Calculated results with some random noise added

Task: estimate the approximate HSE06 result for La_Zr-Nb_Zr in m-O₂Zr.
Answer: acceptor ionization energy (0/−1) 3.99 eV

Task: estimate the approximate r²SCAN result for Beᵢ migration in zinc-blende GaSb (q = +2) (remark: r2SCAN's barrier changed by +0.40 eV from the smaller supercell to the larger, so it may not be converged in the cell's size).
Answer: migration barrier in all three dimensions 0.13 eV

Q: What does approximate HSE06 give for La_Zr-Ti_Hf in ordered Hf₀.₅Zr₀.₅O₂ [Pc, no. 7] (an ordered alloy)?
A: The pairing energy for La_Zr× + Ti_Hf× → (La_Zr–Ti_Hf)× (energy released on pairing) is 0.29 eV.

Q: What does approximate HSE06 give for C_O-F_O in beta-Ga₂O₃?
A: The pairing energy for C_O× + F_O• → (C_O–F_O)• (energy released on pairing) is 0.27 eV.

Task: estimate the approximate r²SCAN result for Hᵢ migration in fcc Ag.
Answer: migration barrier in all three dimensions 0.01 eV

Q: What does approximate HSE06 give for P on Ge's site next to a vacancy of Ge in diamond-cubic Ge [Fd-3m]?
A: The pairing energy for P_Ge• + V_Ge′′′ → (P_Ge–V_Ge)′′ (energy released on pairing) is 1.09 eV.

Q: What does approximate HSE06 give for S_O-Sn_Hf in monoclinic HfO₂ [P2₁/c, no. 14] (remark: S_O–Sn_Hf(+8) has rearranged away from the named sites; the host may rearrange around S_O–Sn_Hf(+8); S_O–Sn_Hf(+8) may not be converged; S_O(+8) may not be converged; a level of S_O–Sn_Hf may be missing)?
A: The pairing energy for Fermi level at the host's own trapped hole's level (energy released on pairing) is -0.16 eV.

Task: estimate the approximate HSE06 result for C_O-Si_Al in corundum (Al₂O₃).
Answer: (+3/+2) level relative to the valence band maximum 2.57 eV

Q: What does approximate r²SCAN give for Co migration by the vacancy mechanism in TaN [P-6m2] (WC-type, on Ta's site, paired with a vacancy of Ta)?
A: The barrier to migration along the (0 0 1) plane is 2.84 eV.

Task: estimate the approximate HSE06 result for Au_Si-Ge_Si in Si-I (remark: at or just beyond a band edge in HSE06).
Answer: (+2/+1) level relative to the valence band maximum -0.25 eV

Q: What does approximate HSE06 give for a vacancy of Hf next to interstitial H in HfSiO4 [I41/amd] (remark: v_Hf(-4) may not be converged)?
A: The pairing energy for V_Hf′′′′ + Hᵢ• → (V_Hf–Hᵢ)′′′ (energy released on pairing) is 3.51 eV.

Q: What does approximate HSE06 give for B_Be-Hᵢ in wurtzite BeO [P6₃mc, no. 186]?
A: The pairing energy for B_Be• + Hᵢ′ → (B_Be–Hᵢ)× (energy released on pairing) is 1.23 eV.

Task: estimate the approximate HSE06 result for Mg_In-Zn_In in zinc-blende InP [F-43m, no. 216].
Answer: pairing energy for neutral pair from neutral constituents (energy released on pairing) 0.09 eV

Task: estimate the approximate r²SCAN result for Pdᵢ migration in hexagonal La₂O₃ (q = 0).
Answer: barrier to migration along the (0 0 1) plane 0.09 eV

Task: estimate the approximate HSE06 result for Ge incorporated on the Si sublattice next to vanadium incorporated on the Si sublattice in 4H-CSi [P6₃mc, no. 186].
Answer: pairing energy for Ge_Si× + vanadium_Si• → (Ge_Si–vanadium_Si)• (energy released on pairing) -0.09 eV

Task: estimate the approximate r²SCAN result for Caᵢ migration in wurtzite GaN (q = +2).
Answer: barrier to migration along the (0 0 1) plane 1.55 eV

Task: estimate the approximate r²SCAN result for Asᵢ migration in diamond-cubic C (q = +1, unpaired electrons: 2) (remark: If the spin changes on the way, to 0 unpaired electrons, the barrier in r2SCAN could be as low as 7.98 eV; If the spin changes on the way, to 0 unpaired electrons, the barrier in HSE06 could be as low as 7.86 eV).
Answer: migration barrier in all three dimensions 8.51 eV

Q: What does approximate r²SCAN give for Mnᵢ migration in ordered zinc-blende In₀.₅Ga₀.₅As (q = +2, unpaired electrons: 5)?
A: The barrier to migration along the (0 0 1) plane is 0.81 eV.

Q: What does approximate r²SCAN give for Cᵢ migration in wurtzite AlN (q = +2)?
A: The barrier to migration along the (0 0 1) plane is 1.5 eV.

Q: What does approximate HSE06 give for Al_Ge-Al_Ge in hexagonal GeO₂?
A: The pairing energy for EF at the CBM (energy released on pairing) is -0.75 eV.

Task: estimate the approximate HSE06 result for C_As-V_Al in B3 AlAs (remark: C_As–v_Al(0) can rearrange into a lower defect; C_As–v_Al can rearrange into a lower defect; v_Al(+1) can rearrange into a lower defect; v_Al can rearrange into a lower defect).
Answer: pairing energy for C_As′ + V_Al• → (C_As–V_Al)× (energy released on pairing) 0.08 eV

Task: estimate the approximate HSE06 result for Cl_Se-Re_W in 2H-Se₂W [P6₃/mmc, no. 194] (remark: the donor level of Re_W is probably too deep).
Answer: pairing energy for neutral pair from neutral constituents (energy released on pairing) 0.82 eV

Task: estimate the approximate HSE06 result for Al_In-Hf_In in bixbyite In₂O₃ [Ia-3, no. 206].
Answer: pairing energy for Al_In× + Hf_In• → (Al_In–Hf_In)• (energy released on pairing) -0.03 eV

Q: What does approximate HSE06 give for V_N-Hᵢ in β-N₄Si₃ (remark: v_N–H_i(-4) may not be converged; at or just beyond a band edge in HSE06)?
A: The (−3/−4) level relative to the valence band maximum is 6.16 eV.

Q: What does approximate HSE06 give for V_O-V_Si in zircon-type O₄SiZr (remark: v_O–v_Si(+2) can rearrange into a lower defect; the host may rearrange around v_O–v_Si(+2); the host may rearrange around v_O–v_Si(+1); v_O–v_Si can rearrange into a lower defect)?
A: The (+2/+1) level's depth below the conduction band minimum is 5.14 eV.

Q: What does approximate HSE06 give for V_O-Hᵢ in sinoite (N₂OSi₂) (remark: the host may rearrange around v_O–H_i(-3); at or just beyond a band edge in HSE06)?
A: The (−2/−3) level relative to the valence band maximum is 6.81 eV.

Q: What does approximate r²SCAN give for Pᵢ migration in zinc-blende AsB (q = +1)?
A: The migration barrier in all three dimensions is 0.74 eV.

Q: What does approximate HSE06 give for Ag_Zn-V_O in wurtzite OZn [P6₃mc, no. 186]?
A: The (+2/+1) level relative to the valence band maximum is 0.64 eV.

Task: estimate the approximate HSE06 result for F_O-Hᵢ in rhombohedral perovskite AlLaO₃.
Answer: pairing energy for F_O• + Hᵢ′ → (F_O–Hᵢ)× (energy released on pairing) 0.95 eV